# Estimates from a network trained on simulations for real and hypothetical materials (not calculations)

ML-r²SCAN+rVV10 run on Ca3InSn3 (Imm2) finished: E_f = -0.62 eV per atom